ML-r²SCAN gives tetragonal MoNi$_{2}$Cu (I4/mmm, No. 139) an elastic tensor component C$_{44}$ of 119.6 GPa. ML-r²SCAN gives orthorhombic Zn$_{2}$CrN$_{3}$ (Cmc2$_{1}$, No. 36) an elastic tensor component C$_{44}$ of 67.3 GPa. ML-r2SCAN+rVV10 predicts that orthorhombic Sr$_{4}$AsS$_{2}$ (Cmcm, No. 63) has an elastic tensor component C$_{44}$ of 20.0 GPa. ML-r²SCAN predicts that Ba3La10PtO20 (C2/m) has an elastic tensor component C$_{44}$ of 43.1 GPa. ML-r²SCAN gives tetragonal SrCaSiO$_{4}$ (I4mm, No. 107) an elastic tensor component C$_{44}$ of 94.4 GPa. ML-r²SCAN gives cubic LaMgZnAl (F-43m, No. 216) an elastic tensor component C$_{44}$ of 36.1 GPa. ML-r2SCAN+rVV10 gives orthorhombic (NH$_{4}$)$_{2}$BeF$_{4}$ (Pnma, No. 62) an elastic tensor component C$_{44}$ of 12.8 GPa. ML-r2SCAN+rVV10 gives orthorhombic Y$_{4}$SiTe$_{3}$ (Cmmm, No. 65) an elastic tensor component C$_{44}$ of 40.8 GPa. ML-r²SCAN predicts that orthorhombic La$_{2}$PdSn$_{2}$ (Immm, No. 71) has an elastic tensor component C$_{44}$ of 26.0 GPa. ML-r2SCAN+rVV10 gives tetragonal Ge$_{4}$NbTe$_{3}$ (I4/mmm, No. 139) an elastic tensor component C$_{44}$ of 25.5 GPa. ML-r²SCAN predicts that monoclinic Ca$_{2}$Rh$_{2}$Ge$_{3}$ (C2/m, No. 12) has an elastic tensor component C$_{44}$ of 66.1 GPa. ML-r²SCAN predicts that rhombohedral Sc$_{8}$SiP$_{3}$Se$_{4}$ (R-3m, No. 166) has an elastic tensor component C$_{44}$ of 74.8 GPa. ML-r2SCAN+rVV10 predicts that Sr2AlSbSe5 (Cmc21) has an elastic tensor component C$_{44}$ of 18.9 GPa. ML-r²SCAN predicts that monoclinic YAsAl$_{2}$ (Pm, No. 6) has an elastic tensor component C$_{44}$ of 56.1 GPa. ML-r²SCAN gives tetragonal CaYNb$_{2}$O$_{6}$ (P4/mmm, No. 123) an elastic tensor component C$_{44}$ of 39.4 GPa. ML-r²SCAN predicts that monoclinic Ba$_{2}$AlAu$_{2}$ (C2/m, No. 12) has an elastic tensor component C$_{44}$ of 13.2 GPa.